Learned estimates of DFT results

ML-r²SCAN run on amorphous Al63Si37 oxynitride with 36% N (remark: a learned potential made the glass) finished: predicted E_gap (incl. tail states) = 3.3 eV
ML-r²SCAN+D3 run on amorphous Ge25Sb11Si11Se38S15 (remark: a learned potential made the glass) finished: predicted E_g (without band tails) = 1.6 eV
ML-r²SCAN run on Si0.66Sc0.19Y0.15OxNy glass (N/(N+O) = 0.27) (remark: a learned potential made the glass) finished: predicted E_gap (incl. tail states) = 3.4 eV
ML-r²SCAN run on Si0.69Y0.23Ta0.08OxNy glass (N/(N+O) = 0.05) (remark: a learned potential made the glass) finished: predicted E_gap (incl. tail states) = 3.9 eV